Crystal & Functional & Remark & Result \\
\hline
Si$_{1-x}$Ge$_{x}$ (x = 0.90625)/Si$_{1-x}$Ge$_{x}$ (x = 0.25), (110) orientation, at the in-plane lattice constant of Ge & ML-HSE06+SOC & this method failed a lab check & band offset VBM(Si$_{0.09375}$Ge$_{0.90625}$) − VBM(Si$_{0.75}$Ge$_{0.25}$) 0.38 eV \\
InN$_{1-x}$P$_{x}$ (x = 0.0625)/ZnS$_{1-x}$Se$_{x}$ (x = 0.625), (110) orientation, at the in-plane lattice constant of GaAs & ML-HSE06+SOC & this method failed a lab check & band offset VBM(InN$_{0.9375}$P$_{0.0625}$) − VBM(ZnS$_{0.375}$Se$_{0.625}$) 1.12 eV \\
MgS/Hg0.1875Mg0.8125S0.6875Se0.3125 on Ge(110) & ML-HSE06+SOC & this method failed a lab check & band offset VBM(MgS) − VBM(Hg$_{0.1875}$Mg$_{0.8125}$S$_{0.6875}$Se$_{0.3125}$) -0.87 eV \\
In$_{x}$Ga$_{1-x}$P (x = 0.5625)/AlAs, (001) orientation, at the in-plane lattice constant of Al$_{0.375}$Ga$_{0.625}$P & ML-HSE06+SOC & this method failed a lab check & band offset VBM(In$_{0.5625}$Ga$_{0.4375}$P) − VBM(AlAs) 0.11 eV \\
In$_{0.4375}$Al$_{0.5625}$As$_{0.4375}$Sb$_{0.5625}$/In$_{0.1875}$Al$_{0.8125}$As$_{0.1875}$Sb$_{0.8125}$, (001) orientation, at the in-plane lattice constant of InP & ML-HSE06+SOC & this method failed a lab check & band offset VBM(In$_{0.4375}$Al$_{0.5625}$As$_{0.4375}$Sb$_{0.5625}$) − VBM(In$_{0.1875}$Al$_{0.8125}$As$_{0.1875}$Sb$_{0.8125}$) -0.07 eV \\
Hg$_{0.0625}$Cd$_{0.125}$Mg$_{0.8125}$S$_{0.3125}$Te$_{0.6875}$/Zn$_{x}$Mg$_{1-x}$Te (x = 0.3125), (001) orientation, at the in-plane lattice constant of In$_{0.625}$Ga$_{0.375}$Sb & ML-HSE06+SOC & this method failed a lab check & band offset VBM(Hg$_{0.0625}$Cd$_{0.125}$Mg$_{0.8125}$S$_{0.3125}$Te$_{0.6875}$) − VBM(Zn$_{0.3125}$Mg$_{0.6875}$Te) -0.14 eV \\
In$_{x}$Al$_{1-x}$As (x = 0.75)/GaP$_{1-x}$Sb$_{x}$ (x = 0.9375), (001) orientation, at the in-plane lattice constant of InP$_{0.75}$Sb$_{0.25}$ & ML-HSE06+SOC & this method failed a lab check & band offset VBM(In$_{0.75}$Al$_{0.25}$As) − VBM(GaP$_{0.0625}$Sb$_{0.9375}$) -0.68 eV \\
AlP$_{1-x}$Sb$_{x}$ (x = 0.9375)/GaAs$_{1-x}$Sb$_{x}$ (x = 0.8125), (001) orientation, at the in-plane lattice constant of InP & ML-HSE06+SOC & this method failed a lab check & band offset VBM(AlP$_{0.0625}$Sb$_{0.9375}$) − VBM(GaAs$_{0.1875}$Sb$_{0.8125}$) -0.36 eV \\